melt-quenched amorphous S0.67Sb0.21Ge0.12 was studied in ML-r2SCAN with HSE06's shift (remark: a learned potential made the glass; this method failed a lab check), where its estimated Tauc gap equals 2.2 eV.
Within ML-r2SCAN with HSE06's shift, melt-quenched amorphous Al0.35Y0.33Hf0.32O1.66 (remark: a learned potential made the glass; this method failed a lab check) is found to have an estimated Tauc gap of 5.7 eV.
Within ML-r2SCAN with HSE06's shift, melt-quenched amorphous Ta0.45Sn0.38Ba0.1B0.07O2.09 (remark: a learned potential made the glass; this method failed a lab check) is found to have an estimated Tauc gap of 4.3 eV.
Within ML-r2SCAN with HSE06's shift, amorphous Ge43Si17Se24Te16 (remark: a learned potential made the glass; this method failed a lab check) is found to have an estimated Tauc gap of 0.7 eV.
Within ML-r2SCAN with HSE06's shift, amorphous Si63Co29Ti8 oxide (remark: a learned potential made the glass; this method failed a lab check) is found to have an estimated Tauc gap of 4.5 eV.
Within ML-r2SCAN with HSE06's shift, melt-quenched amorphous Te0.6Si0.33Al0.07O1.96 (remark: a learned potential made the glass; this method failed a lab check) is found to have an estimated Tauc gap of 3.8 eV.
melt-quenched amorphous Si0.77Zn0.23O1.77 was studied in ML-r2SCAN with HSE06's shift (remark: a learned potential made the glass; this method failed a lab check), where its estimated Tauc gap equals 5.0 eV.
Within ML-r2SCAN with HSE06's shift, melt-quenched amorphous Se0.53Te0.2Sb0.19Ge0.08 (remark: a learned potential made the glass; this method failed a lab check) is found to have an estimated Tauc gap of 1.1 eV.
Within ML-r2SCAN with HSE06's shift, melt-quenched amorphous Si0.32Ti0.3Ba0.24Te0.14O1.76 (remark: a learned potential made the glass; this method failed a lab check) is found to have an estimated Tauc gap of 4.1 eV.
Within ML-r2SCAN with HSE06's shift, melt-quenched amorphous aluminum silicon oxynitride (Si/(Al+Si) = 0.3, N/(N+O) = 0.16) (remark: a learned potential made the glass; this method failed a lab check) is found to have an estimated Tauc gap of 5.5 eV.
Within ML-r2SCAN with HSE06's shift, melt-quenched amorphous La0.56Si0.33Al0.11O1.66 (remark: a learned potential made the glass; this method failed a lab check) is found to have an estimated Tauc gap of 6.0 eV.
Within ML-r2SCAN with HSE06's shift, melt-quenched amorphous Y0.6Zr0.26Hf0.14O1.7 (remark: a learned potential made the glass; this method failed a lab check) is found to have an estimated Tauc gap of 5.3 eV.